Rough figures, taken from calculations and perturbed at random

Compound & System & Method & Remark & Result \\
\hline
α-quartz SiO2 & complex of C at a site normally held by Si and the Mg_Si substitutional defect at nearest-neighbour separation & approximate HSE06 & C_Si–Mg_Si can rearrange into a lower defect; the host may rearrange around Mg_Si(0) & binding energy for all-neutral constituents 1.63 eV \\
α-Al2O3 & complex of a single Hf atom replacing Al and La on the Al sublattice at nearest-neighbour separation & approximate HSE06 & - & reaction energy gain for Hf_Al(+1) + La_Al(+1) → Hf_Al–La_Al(+2) 0.42 eV \\